# Machine-learning estimates for real and hypothetical materials

| formula | symmetry | method | remark | result |
|---|---|---|---|---|
| C2/m Nb2Se(001)/P-3m1 Mg3Sb2(10-11) junction | - | ML-r2SCAN+rVV10 | this method failed a lab check | work of separation 0.79 J/m² |
| intermetallic CaPt2Ga2(110) | No. 129 | ML-r²SCAN | - | surface energy 1.13 J/m2 |
| amorphous Fe6P26Se68 | - | ML-r2SCAN with HSE06's shift | a learned potential made the glass; this method failed a lab check | predicted Tauc gap 1.59 eV |
| Zr4Pb3C2 | Cmcm | ML-r²SCAN | - | shear modulus 43.9 GPa |